Estimated by a model fitted to DFT

P-3m1 ZrTe2(0001) on P2/c ZnWO4(110) / estimated r2SCAN+rVV10 (remark: this method failed a lab check: work of separation) / work of separation 0.33 J/m²
rhombohedral MgPSe3(0001) deposited on hexagonal WS2(0001) / estimated r2SCAN+rVV10 / work of separation 0.27 J/m²
Pm-3m ScAl3(110) on Pna21 BiInO3(100) / estimated r2SCAN+rVV10 (remark: this method failed a lab check: work of separation) / work of separation 2.51 J/m²
orthorhombic Si2N2O(110) deposited on rhombohedral MgTiO3(01-12) / estimated r2SCAN+rVV10 / work of separation 2.79 J/m²
C2/m CoGe(100) on C2/m TaTe2(20-1) / estimated r2SCAN+rVV10 / work of separation 0.92 J/m²
orthorhombic Cu3Sn(100) deposited on orthorhombic Bi2MoO6(120) / estimated r2SCAN+rVV10 (remark: this method failed a lab check: work of separation) / work of separation 0.88 J/m²
4H SiC(11-20) on Cmcm MgTi2O5(110) / estimated r2SCAN+rVV10 / work of separation 2.29 J/m²
tetragonal Na2HgO2(001) deposited on orthorhombic Ba3GeO(010) / estimated r2SCAN+rVV10 / work of separation 0.66 J/m²
tetragonal MoO2(001) deposited on orthorhombic AlGaN2(010) [wurtzite (10-10)] / estimated r2SCAN+rVV10 (remark: this method failed a lab check: work of separation) / work of separation 2.29 J/m²
cubic Pd(111) deposited on tetragonal Gd2BiO2(101) / estimated r2SCAN+rVV10 / work of separation 2.32 J/m²
cubic Co2MnAl(100) deposited on orthorhombic AuSn4(010) / estimated r2SCAN+rVV10 / work of separation 2.6 J/m²
rhombohedral Y6WO12(11-20) deposited on rhombohedral RbSmSe2(10-14) / estimated r2SCAN+rVV10 / work of separation 0.86 J/m²
tetragonal YB4(110) deposited on cubic SrMg(100) / estimated r2SCAN+rVV10 / work of separation 2.72 J/m²
hexagonal NbSe2(0001) deposited on cubic BAs(111)A / estimated r2SCAN+rVV10 (remark: this method failed a lab check: work of separation) / work of separation 1.67 J/m²
cubic ScAs(100) deposited on cubic Co2FeAl(100) / estimated r2SCAN+rVV10 / work of separation 3.67 J/m²
cubic PrPt2(111) deposited on cubic Ba2MgWO6(111) / estimated r2SCAN+rVV10 (remark: this method failed a lab check: work of separation) / work of separation 2.42 J/m²